GaN(10-10) (P63mc) covered by TaN(10-10) (P-6m2); ML-r2SCAN+rVV10 (remark: this method failed a lab check); work of separation (WoS) 1.31 J m⁻²
LiPb(11-20) (R-3m) covered by Sr(10-11) (P63/mmc); ML-r2SCAN+rVV10 (remark: this method failed a lab check); work of separation (WoS) 1.24 J m⁻²
P63/mcm Ta5N6(0001) on R-3m RbPrSe2(0001); ML-r2SCAN+rVV10 (remark: this method failed a lab check); work of separation (WoS) 0.50 J m⁻²
P-3m1 Mg3Nb6O11(01-12) on P3121 AlPO4(10-10); ML-r2SCAN+rVV10 (remark: this method failed a lab check); work of separation (WoS) 1.47 J m⁻²
TiN(100) (Fm-3m) covered by CaS(100) (Fm-3m); ML-r2SCAN+rVV10 (remark: this method failed a lab check); work of separation (WoS) 0.67 J m⁻²
BN(110) (F-43m) covered by Ba2ZnO3(001) (C2/c); ML-r2SCAN+rVV10 (remark: this method failed a lab check); work of separation (WoS) 1.40 J m⁻²
Pm-3n Nb3Sn(110) on Fd-3m HfMo2(100); ML-r2SCAN+rVV10 (remark: this method failed a lab check); work of separation (WoS) 5.43 J m⁻²
Nb3Ge(100) (Pm-3n) covered by TiTe2(0001) (P-3m1); ML-r2SCAN+rVV10 (remark: this method failed a lab check); work of separation (WoS) 1.67 J m⁻²
Ga2Te5(100) (I4/m) covered by Ta2N(0001) (P-31m); ML-r2SCAN+rVV10 (remark: this method failed a lab check); work of separation (WoS) 2.72 J m⁻²
Li2CeN2(0001) (P-3m1) covered by Rh2P(111) (Fm-3m); ML-r2SCAN+rVV10 (remark: this method failed a lab check); work of separation (WoS) 1.50 J m⁻²
RbHoSe2(10-11) (R-3m) covered by Cu(100) (Fm-3m); ML-r2SCAN+rVV10 (remark: this method failed a lab check); work of separation (WoS) 0.67 J m⁻²
CaSO4(100) (Cmcm) covered by Na(110) (Im-3m); ML-r2SCAN+rVV10 (remark: this method failed a lab check); work of separation (WoS) 0.28 J m⁻²
CaCN2(01-12) (R-3m) covered by FeSe2(101) (Pnnm); ML-r2SCAN+rVV10 (remark: this method failed a lab check); work of separation (WoS) 0.49 J m⁻²
CoSi(100) (P213) covered by Ni2Ge(001) (Pnma), coincidence cell 3; ML-r2SCAN+rVV10 (remark: this method failed a lab check); work of separation (WoS) 3.57 J m⁻²
Bi2In4S9(101) (P21/m) covered by Ca(111) (Fm-3m); ML-r2SCAN+rVV10 (remark: this method failed a lab check); work of separation (WoS) 2.50 J m⁻²
CaNb2O6(100) (Pbcn) covered by VN(100) (Fm-3m); ML-r2SCAN+rVV10 (remark: this method failed a lab check); work of separation (WoS) 0.66 J m⁻²
F-43m ZnTe(110) on P-3m1 Sb2Te(0001); ML-r2SCAN+rVV10 (remark: this method failed a lab check); work of separation (WoS) 0.27 J m⁻²
Pbcn Mo2C(010) on P42/mnm MnO2(100); ML-r2SCAN+rVV10 (remark: this method failed a lab check); work of separation (WoS) 3.94 J m⁻²
AgGaS2(103) (I-42d) covered by Hf(0001) (P63/mmc); ML-r2SCAN+rVV10 (remark: this method failed a lab check); work of separation (WoS) 3.16 J m⁻²
LiO(11-20) (P63/mmc) covered by As(0001) (R-3m); ML-r2SCAN+rVV10 (remark: this method failed a lab check); work of separation (WoS) 0.51 J m⁻²
ZnO(10-10) (P63mc) covered by TiS3(001) (P21/m); ML-r2SCAN+rVV10 (remark: this method failed a lab check); work of separation (WoS) 0.47 J m⁻²
RbHoO2(10-11) (R-3m) covered by TaAs(101) (I41md); ML-r2SCAN+rVV10 (remark: this method failed a lab check); work of separation (WoS) 1.01 J m⁻²
Fm-3m AgCl(100) on Pnma CsPbBr3(010); ML-r2SCAN+rVV10 (remark: this method failed a lab check); work of separation (WoS) 0.53 J m⁻²
Co2AlSi2(0001) (P-3m1) covered by HfZrO4(001) (P21) [ferroelectric hafnia (100)]; ML-r2SCAN+rVV10 (remark: this method failed a lab check); work of separation (WoS) 1.71 J m⁻²